Surrogate-model predictions

* β-Ga2O3, substitutional P on the Ga sublattice beside B substituting for Ga: surrogate HSE06 binding energy for B_Ga(0) + P_Ga(+2) → B_Ga–P_Ga(+2) 0.35 eV